# Properties predicted by machine learning for possibly hypothetical materials

| compound | space group | case | functional | result |
|---|---|---|---|---|
| YCu5/O-terminated diamond(100) Schottky contact | - | - | ML-r²SCAN | interface energy -4.24 J/m² |
| La6MoO12 | R-3 | neutral O vacancy, O-rich | ML-r²SCAN | formation energy 4.58 eV |
| ReO3/BP(001) Schottky contact | - | - | ML-r²SCAN | interface energy -1.53 J/m² |
| Ba2CrPuO6 | Fm-3m | - | ML-r2SCAN+U | electron effective mass 10.9 electron masses |